Please note that all values here are machine-learned estimates of the indicated method's results, not actual calculations or measurements. Some random noise has been added.

As for Au substituting for W with a single Li adatom as its nearest neighbour in 1L WS2 (remark: all defects neutral), the pairwise binding energy with ML-HSE06 comes out at 2.26 eV.
According to ML-HSE06, the binding energy (positive if they attract) (between neutral defects) for a pair made of the ruthenium interstitial and scandium on the hafnium site in monoclinic HfO₂ equals about 4.6 eV.
For a vacant Se site and one Mg atom in place of a host W atom in adjacent positions in the 1L WSe2 lattice, the ML-HSE06 neutral binding energy (referenced to the two isolated neutral defects, positive if pairing is favoured) is 1.2 eV.
In ML-HSE06, the pairwise binding energy associated with one Au atom adsorbed on the sheet with As substituting for Se as its nearest neighbour in 1L WSe2 (remark: all defects neutral) is 1.8 eV.
For titanium in an interstitial position complexed with an arsenic-on-silicon substitution in zircon (ZrSiO4), the binding energy for neutral pair from neutral constituents (positive means attraction) expected from ML-HSE06 is 1.8 eV.
ML-HSE06 | the sulfur–vacancy complex (SAs–VAs) in CuAu-type In0.5Ga0.5As (atomically ordered alloy) | binding energy (positive if they attract) (between neutral defects) | about 0.61 eV
The entry for tungsten at an interstitial site next to substitutional barium on the aluminum site in theta-Al2O3 records the ML-HSE06 binding energy of the complex (neutral defects, positive if bound) as 5.4 eV.
Using ML-HSE06, we find that the binding energy Eb (energy released on pairing) for neutral defects for Ge at the Al position neighboring vanadium at the Al position in θ-aluminum oxide (C2/m) is 0.6 eV.
For the complex binding energy for neutral defects (energy cost of separating the pair) for a defect pair of a Fe interstitial and H substituting for O in ZnO, the ML-HSE06 value is 0.66 eV.
